Surrogate-model predictions

estimated HSE06 predicts that Pd on C's site next to a vacancy of C in cubic diamond (C) (remark: shallow levels aren't counted) has a transition level above valence band (-2/-3) of 5.17 eV.
estimated HSE06 predicts that a single Mg atom replacing Sn in the first coordination shell of the Ca_Sn substitutional defect in rutile SnO2 [P42/mnm] (remark: shallow levels aren't counted) has a -3/-4 level relative to the VBM of 2.7 eV.
ML-predicted HSE06 gives Sb on the Be site paired with a Fe atom at an interstitial site in wurtzite BeO (remark: shallow levels aren't counted) a transition level above valence band (-3/-5) of 9.32 eV.
ML-HSE06 gives the In vacancy beside Ti at a Zn site in InGaZnO4 [P2/m] (an ordered alloy) (remark: shallow levels aren't counted) a ε(0/-1) referenced to the valence band edge of 1.01 eV.
ML-estimated HSE06 predicts that the Ni_Ga substitutional defect as a nearest neighbour of the F_N substitutional defect in wurtzite GaN [P63mc] (remark: shallow levels aren't counted) has a position of the +1/-1 level above the VBM of 3.08 eV.
ML-HSE06 gives In on Si's site next to Zn on Si's site in diamond cubic Si [Fd-3m] (remark: shallow levels aren't counted) a transition level above valence band (+1/0) of 0.01 eV.
ML-HSE06 gives a complex of substitutional Hf on the Al site and the As-on-N substitution at nearest-neighbour separation in wurtzite AlN (remark: shallow levels aren't counted) a transition level above valence band (+1/0) of 4.57 eV.
ML-estimated HSE06 predicts that the first-neighbour pair formed by Ba occupying one Hf site and substitutional P on the Hf site in polar orthorhombic HfO2 (remark: shallow levels aren't counted) has a (+1/-1) level measured from the valence band maximum of 1.53 eV.
ML-estimated HSE06 predicts that the B_Si-Se_N pair in beta-Si3N4 (remark: shallow levels aren't counted) has a +1/0 thermodynamic level (from VBM) of 0.17 eV.
ML-HSE06 gives Si at an Al site beside a Li atom occupying an Al site in alpha-Al2O3 (remark: shallow levels aren't counted) a ε(-1/-3) above the valence band maximum of 7.77 eV.
ML-estimated HSE06 gives Ga on Si's site next to interstitial H in α-quartz SiO2 (remark: shallow levels aren't counted) a ε(+1/0) − E_V of 0.23 eV.
ML-predicted HSE06 predicts that a complex of La substituting for Sc and interstitial Fe in bixbyite Sc2O3 (remark: shallow levels aren't counted) has a (0/-1) level measured from the valence band maximum of 5.52 eV.